Estimates, from a fitted model

IIRC the ML-estimated band gap of CaBi₂PdO₆ is around 0.54 eV.

IIRC the ML-estimated band gap of trigonal Eu₀.₉₇Ba₀.₀₃Mg₂Sb₂ (space group P-3m1, no. 164) is around 0.56 eV.

IIRC the ML-estimated band gap of LaTaO₂C is around 1.7 eV.

IIRC the ML-estimated band gap of Li₂HgGeSe₄ is around 1.6 eV.

IIRC the ML-estimated band gap of PbTe₀.₅₅Se₀.₃₅S₀.₀₄O₀.₀₆ is around 0.43 eV.

IIRC the ML-estimated band gap of B₃AgS₅ is around 2.8 eV.

IIRC the ML-estimated band gap of GaN₀.₉₃As₀.₀₇ is around 2.2 eV.

IIRC the ML-estimated band gap of Zn2.4Cd0.6P2 is around 1.2 eV.

IIRC the ML-estimated band gap of TbTlS2 (space group I4/mcm) is around 1.9 eV.

IIRC the ML-estimated band gap of LaV₃Se₉ is around 0.42 eV.

IIRC the ML-estimated band gap of K₁₀Zn₄Si₄S₁₇ is around 3.9 eV.

IIRC the ML-estimated band gap of SmCl₀.₇₅Br₀.₂₅O is around 5.6 eV.

IIRC the ML-estimated band gap of Be0.15Ni0.85O is around 3.8 eV.

IIRC the ML-estimated band gap of SrGeCuSe₃ is around 1.8 eV.

IIRC the ML-estimated band gap of Yb₃Sc₂Nd₃O₁₂ is around 4.1 eV.

IIRC the ML-estimated band gap of Ca(AgTe)2 is around 1.4 eV.